Estimates from a network trained on simulations for known or invented materials (not simulated directly):

compound	functional	valence offset (film less substrate) [eV]
cubic La₂O₃(110) covered by CsS(011)	ML-r²SCAN+rVV10 with HSE06 band edges	1.00
CeO₂(111) covered by BeS(100)	ML-r²SCAN+rVV10 with HSE06 band edges	1.66
InGaP₂(100) [zincblende (110)] covered by LaOCl(001)	ML-r²SCAN+rVV10 with HSE06 band edges	-2.70
BaSnO₃(110) covered by Sr₃BiN(100)	ML-r²SCAN+rVV10 with HSE06 band edges	3.18